Estimates, from a fitted model

Columns: ML-estimated elastic constant C11 [gigapascals]; ML-estimated linear thermal expansivity [10⁻⁶/K]; ML-estimated elastic modulus E [gigapascals]
KCl₀.₄Br₀.₆: 37.0 38.6 21.0
Cu₂Bi₂Pt₂Au₅F₃₃: 47.2 18.9 30.8
Nb5SnB2: 370 7.8 306
Rb₂CuF₄: 60 22.6 43.2
CuTiNb: 198 9.8 147
Ba₂Rh: 42.7 18.7 21.7
Ti₂₃Al₂₃Au₅₄: 189 14.1 106
GaAs₀.₉₆O₀.₀₄: 110 6.3 108
MgSF₆: 38.0 26.9 32.0
Al₀.₈Co₅.₉₄₀₈B₀.₃₇₉₂Pd₀.₈₈: 243 12.2 200
Zr₃P: 212 8.6 169
Ta3Si (Pm-3n): 344 6.1 271
ScAlCu₂: 151 15.8 134
Cr₀.₁F₀.₉: 16.6 32.0 16.9
Lu6MoAs2: 122 10.3 108
Co₂F₆Zr: 117 11.3 91
tetragonal HfAl₂Co (I4mm, no. 107): 241 10.7 216
V₅In₂Ge: 225 10.8 170
VGe₂: 260 13.1 252
PtCo4As12: 265 9.2 214
Fe₀.₉B₀.₁C₀.₉₁: 407 9.3 303
TiNbY: 114 8.6 76
NaCdF₃: 116 21.1 58
Yb₀.₉₅Li₀.₀₅: 26.6 26.2 23.8